formula & symmetry & system & theory & remark & result \\
\hline
monoclinic Sr$_{3}$TiB$_{6}$Ir$_{2}$O$_{18}$ & #12 & - & ML-r2SCAN meta-GGA & - & static ε$_{r}$ 11.7 \\
melt-quenched amorphous 31.1In2O3–20.5Ga2O3–34.8ZnO–13.6SnO2 (mol%) & - & - & ML-r2SCAN meta-GGA & a learned potential made the glass & DC dielectric constant 14.4 \\
wurtzite-derived BeCN$_{2}$ & - & H interstitial defect & an ML model of the study of a defect (r2SCAN, against HSE06's band edges) & further charges may be stable & defect formation enthalpy at mid-gap E$_{F}$ under the growth conditions most favourable to the defect 3.32 eV \\
hexagonal Hf & #194 & dilute Ag dopant & ML-r2SCAN meta-GGA & - & heat of solution with respect to the pure elemental solute 0.45 eV \\
rhombohedral Rb$_{3}$WO$_{3}$F$_{3}$ & #146 & - & ML-r2SCAN meta-GGA & - & modulus of rigidity 12.0 GPa \\
Y(BO4)2 & R-3m & - & ML-r2SCAN meta-GGA & without LO-TO splitting & highest Γ-point phonon frequency 1523 cm-1 \\
In3NbS6 & P3m1 & (11-20) surface & ML-r2SCAN meta-GGA & - & E$_{ads}$(O) from r2SCAN -0.20 eV \\
K4AgBr5 & I213 & - & ML-r2SCAN+rVV10 & - & incompressibility 16.8 GPa \\
La$_{0.7}$Al$_{0.3}$O$_{1.5}$/ML WS$_{2}$ gate stack & - & - & ML-r2SCAN with hybrid band edges & a learned potential made the glass; this method failed a lab check & conduction band offset (La$_{0.7}$Al$_{0.3}$O$_{1.5}$ relative to WS$_{2}$) 3.32 eV \\
LaRu in contact with SiO$_{2}$ & - & - & ML-r2SCAN meta-GGA & a learned potential made the glass & unrelaxed W$_{sep}$ 1.86 J m-2 \\
monoclinic Mg$_{3}$W$_{2}$O$_{9}$ & #11 & - & ML-HSE06 hybrid DFT & - & ion-clamped dielectric constant 2.74 \\
face-centered cubic Pt & - & dilute Sr dopant & ML-r2SCAN meta-GGA & - & heat of solution with respect to the pure elemental solute -0.43 eV \\
tetragonal Li$_{2}$FeF$_{4}$(001) surface & #139 & from the bulk band edges & ML-r2SCAN+U & - & VBM depth below vacuum 4.41 eV \\
CdS$_{1-x}$Se$_{x}$ (x = 0.6875)–InP heterointerface on InP(001) & - & - & ML-HSE06 + spin-orbit coupling & this method failed a lab check & conduction-band offset (InP minus CdS$_{0.3125}$Se$_{0.6875}$) 0.30 eV \\
orthorhombic Ti$_{2}$NbGa(041) surface & #63 & - & ML-r2SCAN meta-GGA & - & work function φ 3.91 eV \\
tetragonal As$_{6}$Ru$_{5}$N$_{5}$ & #115 & neutral As vacancy defect, at the As-rich extreme & ML-r2SCAN meta-GGA & - & energy of formation 2.01 eV \\